Estimates from a network trained on simulations:

A neutral missing manganese atom in MnSrN3 (space group P-1) (Mn-rich regime) was studied in ML-DFT (r2SCAN), where its total moment difference (final − initial) equals 1.84 Bohr magnetons.

Within ML-DFT (r2SCAN), MgIrPtAl (space group F-43m) is found to have an imaginary part of the interband dielectric function at 0.5 eV of 51.

Mg3Ti8Zn3In5 (space group R-3) was studied in ML-DFT (r2SCAN), where its visible light transmittance of a 10 nm film equals 22.5 %.

Within ML-r2SCAN+rVV10 shifted to the HSE06 gap, CuYRbCl5 (space group C2/c) is found to have a n_∞ of 1.73.

Within ML-DFT (r2SCAN), CoNi14Cu (space group Amm2) is found to have a lowest principal unscreened plasma frequency of 5.59 eV.

Within ML-DFT (r2SCAN), ZnFr2H4 (space group P21/m) is found to have a Young's modulus of elasticity of 17.0 GPa.

Within ML-DFT (r2SCAN), Y6Mg2OTa (space group Fm-3m) is found to have a −ε′/ε″ (633 nm) of 0.07.

BaSnAs2 (space group I-42d) was studied in ML-r2SCAN+rVV10, where its bulk modulus B equals 37 GPa.